At the ML-r2SCAN level, amorphous SiO2/HfO2 with a mixed-oxide dipole layer (75% W, 25% Eu) (remark: a learned potential made the glass; this method failed a lab check; the HfO2 is largely crystalline) shows a threshold shift of -0.247 V. According to ML-r2SCAN, amorphous SiO2/HfO2 with an oxide layer of 75% Ge and 25% Mo (remark: a learned potential made the glass; this method failed a lab check; the HfO2 is largely crystalline) has a threshold shift of -0.145 V.